{"formula": "AuMgRh2La4", "sg": "R-3m, no. 166", "xc": "ML-r2SCAN", "shear modulus [GPa]": 15.9}
{"formula": "IrSnCaP2", "sg": "I-4m2, no. 119", "xc": "ML-r2SCAN", "shear modulus [GPa]": 31.0}
{"formula": "AuPd4Ba2Ge3", "sg": "P-4m2, no. 115", "xc": "ML-r2SCAN", "shear modulus [GPa]": 19.6}
{"formula": "ordered Mg0.5Cd0.25Hg0.25O", "sg": "Cmcm, no. 63", "xc": "ML-r2SCAN", "shear modulus [GPa]": 34.1}
{"formula": "Pt3Li2B2", "sg": "P-4m2, no. 115", "xc": "ML-r2SCAN", "shear modulus [GPa]": 56}
{"formula": "In4MgP4Te", "sg": "P1, no. 1", "xc": "ML-r²SCAN+rVV10", "shear modulus [GPa]": 26.4}
{"formula": "PbCs4O4", "sg": "P21/c, no. 14", "xc": "ML-r²SCAN+rVV10", "shear modulus [GPa]": 10.2}
{"formula": "CdAg2SiO3Se", "sg": "Cm, no. 8", "xc": "ML-r²SCAN+rVV10", "shear modulus [GPa]": 17.4}
{"formula": "AuRhCo10Ga12", "sg": "Cmmm, no. 65", "xc": "ML-r2SCAN", "shear modulus [GPa]": 74}
{"formula": "C24H24RuN6O4", "sg": "P-1", "xc": "ML-r²SCAN+rVV10", "shear modulus [GPa]": 6.2}
{"formula": "Nb3Ru4Al", "sg": "P4/mmm", "xc": "ML-r2SCAN", "shear modulus [GPa]": 92}
{"formula": "Ga3La2O7", "sg": "C2/m, no. 12", "xc": "ML-PBEsol", "shear modulus [GPa]": 47.1}
{"formula": "Sn27Pd53", "sg": "F-43m, no. 216", "xc": "ML-r2SCAN", "shear modulus [GPa]": 29.6}
{"formula": "H20C13SNCl3O8", "sg": "P-421m, no. 113", "xc": "ML-r²SCAN+rVV10", "shear modulus [GPa]": 6.9}
{"formula": "Fe3VNbBa9S18", "sg": "Pnma, no. 62", "xc": "ML-r²SCAN+rVV10", "shear modulus [GPa]": 23.9}
{"formula": "Mg17Ca7As16", "sg": "P42/nbc, no. 133", "xc": "ML-r2SCAN", "shear modulus [GPa]": 33.6}